Surrogate-model predictions

Q: What does surrogate r2SCAN+rVV10 give for Pnnm CrB4(100) on I-4 ZnIn2Se4(001) (remark: this method failed a lab check: work of separation)?
A: The work of separation is 2.64 J/m^2.